| Formula | Space group | Functional | 13 component of the elastic stiffness tensor in Voigt notation [GPa] |
|---|---|---|---|
| In4Cu3Ir | No. 1 | ML-DFT-r2SCAN | 71 |
| DyAu2Ge2 | No. 139 | ML-DFT-r2SCAN | 99 |
| Te8YMg2 | No. 12 | ML-DFT-r2SCAN | 20 |
| MnRu5Ag2 | No. 139 | ML-DFT-r2SCAN | 146 |
| Sr8PdO4 | No. 10 | ML-r²SCAN+rVV10 | 22 |
| Mg5Rh4Ru | No. 123 | ML-DFT-r2SCAN | 90 |
| MgW5O14 | No. 164 | ML-DFT-r2SCAN | 88 |
| Zr6NbAl5 | No. 10 | ML-DFT-r2SCAN | 70 |
| TiTaCo6 | No. 187 | ML-DFT-r2SCAN | 120 |
| La2Au3RhSi4 | No. 115 | ML-DFT-r2SCAN | 103 |
| CaNi2(GeO3)2Cl2 | No. 4 | ML-DFT-r2SCAN | 45 |
| Sr2CaGa2 | No. 166 | ML-DFT-r2SCAN | 13 |
| Y5Co2In4 | No. 146 | ML-DFT-r2SCAN | 43 |
| V4AgInC2 | No. 187 | ML-DFT-r2SCAN | 98 |
| CuSb2(As2O7)2 | P63/mmc | ML-DFT-r2SCAN | 27 |
| Ga8H12HgN2S2 | No. 15 | ML-r²SCAN+rVV10 | 12 |